Surrogate-model predictions

When NiCl₂(0001) with a tetragonal HfO₂(101) overlayer is calculated with ML-predicted r²SCAN+rVV10, the interface separation energy is 0.35 J/m2.